Formula & Functional & Remark & ΦBp [eV] \\
\hline
HfB2/AlGaSb2(001) stack & ML-r2SCAN with HSE06 band edges & this method failed a lab check & 0.36 \\